Machine-learning estimates, not calculations

{"formula": "Si2N2O", "sg": "Cmc21", "case": "Mn migration by the interstitial mechanism, orthorhombic, charge 0", "xc": "ML-r2SCAN", "migration enthalpy [eV]": 0.45}
{"formula": "4H-SiC", "case": "complex of Be replacing a C atom and interstitial Ni", "xc": "estimated HSE06", "remark": "shallow levels aren't counted", "transition level above valence band (0/-1) [eV]": 1.68}
{"formula": "NiSi", "sg": "Pnma", "case": "Si-site Ca with an adjacent Si vacancy, orthorhombic", "xc": "ML-r2SCAN", "migration energy [eV]": 1.87}
{"formula": "monoclinic Ga2O3", "case": "oxygen vacancy next to an extra, interstitial cobalt atom", "xc": "estimated HSE06", "remark": "shallow levels aren't counted", "location of ε(+2/+1) above the valence band edge [eV]": 2.59}
{"formula": "monoclinic HfO2", "case": "Ba on Hf's site next to Se on O's site", "xc": "estimated HSE06", "remark": "shallow levels aren't counted", "+2/0 level, VBM-referenced [eV]": 2.06}
{"formula": "cuprite Cu2O", "case": "complex of a Si atom occupying a Cu site and a Fe_i interstitial", "xc": "surrogate HSE06", "remark": "shallow levels aren't counted", "position of the +2/+1 level above the VBM [eV]": 0.17}
{"formula": "zinc-blende GaAs", "case": "nearest-neighbour configuration of the Ta-on-Ga substitution and interstitial Li", "xc": "ML-predicted HSE06", "defect-pair binding energy for Ta_Ga(0) + Li_i(+1) → Ta_Ga–Li_i(+1) [eV]": 0.19}
{"formula": "zirconia (ZrO2)", "sg": "P42/nmc", "case": "interstitial vanadium diffusion, tetragonal, +5 charge state", "xc": "ML-estimated r2SCAN", "migration barrier [eV]": 2.5}
{"formula": "bulk hexagonal BN", "case": "O_i interstitial beside a Sr_B substitution", "xc": "ML-HSE06", "binding energy (positive if they attract) (Sr_B(+1) + O_i(0) → Sr_B–O_i(+1)) [eV]": 2.38}
{"formula": "α-Al2O3", "sg": "R-3c", "case": "complex of Ti in place of one Al atom and W on the Al site", "xc": "ML-HSE06", "binding energy (positive if they attract) (Ti_Al(+1) + W_Al(+3) → Ti_Al–W_Al(+4)) [eV]": -1.26}
{"formula": "SrTiO3", "case": "interstitial Nb carrying total charge +5, tetragonal", "xc": "ML-predicted r2SCAN", "migration barrier [eV]": 3.18}
{"formula": "HfZrO4", "sg": "Pc", "case": "nearest-neighbor pair of substitutional In on the Hf sublattice and a Ge_Zr substitution, an ordered alloy", "xc": "estimated HSE06", "pair binding energy at total charge +1 [eV]": 0.33}
{"formula": "rutile GeO2", "case": "one N atom in place of a host O atom directly beside Sr on the Ge sublattice", "xc": "estimated HSE06", "remark": "shallow levels aren't counted", "transition level above valence band (-2/-3) [eV]": 3.52}
{"formula": "Si", "case": "vacancy-mediated Fe_Si (V_Si partner) with charge 0, diamond-cubic", "xc": "surrogate r2SCAN", "migration enthalpy [eV]": 1.3}
{"formula": "α-quartz SiO2", "case": "Sr replacing a Si atom paired with a F interstitial", "xc": "ML-HSE06", "pair binding energy for a Fermi level at the conduction band's bottom [eV]": -0.62}
{"formula": "periclase (MgO)", "case": "Sc on the Mg sublattice directly beside substitutional C on the Mg site", "xc": "ML-HSE06", "remark": "shallow levels aren't counted", "transition level above valence band (+1/0) [eV]": 5.07}